Machine-learning estimates for real and hypothetical materials

1. InGaP2(001)–Pd2B interface: ML-r²SCAN specific interfacial energy 0.5 J m⁻²
2. AgRhGeS4 (Imma): ML-r²SCAN ε_∞ 11
3. CaBa(CO3)2 (Pmna), (230) surface: ML-r²SCAN+rVV10 surface energy σ 0.7 J m⁻²
4. CN (P63mc): ML-HSE06 estimated band gap E_g 5.6 eV
5. CuAu(101)/AlN(11−20) (wurtzite type) interface: ML-r²SCAN+rVV10 (remark: this method failed a lab check) reversible work per unit area to separate the interface into two free surfaces 1.6 J m⁻²
6. Zn3ScGaO6 (R3m): ML-r²SCAN ε_∞ 4.1
7. BaMnO4 (P212121), at 300 K: ML-r²SCAN+U isotope-pure lattice thermal conductivity (LTC) 1.2 W m⁻¹ K⁻¹
8. In0.0625Al0.8125Ga0.125As0.9375Sb0.0625/GaAs interface, strained to GaAs (110): ML-HSE06 with spin–orbit coupling (remark: this method failed a lab check) CBO (second layer − the first layer) -0.1 eV
9. ZrSiS/1L α-In2Se3 (octahedral In down) contact: ML-r²SCAN+rVV10 unrelaxed W_sep 0.3 J m⁻²
10. Si3TiO8 (I-42m), titanium antisite on the silicon site (TiSi): ML-r²SCAN with HSE06 band edges (remark: further charges may be stable) (0/-1) thermodynamic transition level above the valence band edge 5.0 eV
11. Tc(0001) deposited on Pt3Ge(101): ML-r²SCAN+rVV10 (remark: this method failed a lab check) work per unit area to separate the interface into two free surfaces 4.4 J m⁻²
12. amorphous SiO2/HfO2 with a mixed-oxide dipole layer (75% B, 25% Dy): ML-r²SCAN (remark: a learned potential made the glass; this method failed a lab check; the HfO2 is largely crystalline) change in threshold voltage -0.23 V
13. (111) Na2PdH6 surface (Fm-3m), from the bulk band edges: ML-HSE06 VBM depth below vacuum 6.2 eV
14. Ag3Ti on amorphous Al2O3: ML-r²SCAN (remark: a learned potential made the glass) rigid work of separation 1.1 J m⁻²
15. AgCdGaTeSe2 (C2221): ML-HSE06 estimated band gap E_g 1.3 eV
16. LaY5In3 (P63/mcm): ML-r²SCAN Drude plasma frequency 2.1 eV